Rough figures, taken from calculations and perturbed at random

Y2O3 in Ia-3, Ga(Y) diffusing via V(Y) in the -3 charge state, bixbyite / approximate r2SCAN / migration barrier (in all three dimensions) 2.4 eV
zinc-blende InP, Mg_In-Zn_In pair / approximate HSE06 / binding energy with the Fermi level at the conduction band's bottom -0.33 eV
ZrSiO4 in I41/amd, vacancy on the Si site / approximate HSE06 (remark: v_Si(0) can rearrange into a lower defect; the host may rearrange around v_Si(0); the host may rearrange around v_Si(-1); v_Si can rearrange into a lower defect) / thermodynamic 0/-1 level above the valence band 2.59 eV
4H-SiC in P63mc, S_C-Ti_Si pair / approximate HSE06 / ε(+2/+1) above the valence band maximum 1.74 eV